A fitted model's guesses for materials that may not exist (not simulated directly):

- (1-10)-oriented GaTl₂P₃ surface (space group P-1), from the bulk band edges: ML-r2SCAN+rVV10 VBM depth below vacuum 4.58 eV